# Neural-network predictions for materials that may not exist

1. C₁₄H₃₈P₈NiF₁₂ (space group No. 2): ML-r2SCAN+rVV10 hole effective mass mh* 17 m_e